Approximate values from a learned model for known or invented materials.

Mn2Pd5Sn (space group Cmmm) was studied in ML-r2SCAN, where its states at Fermi level equals 0.23 per eV per atom.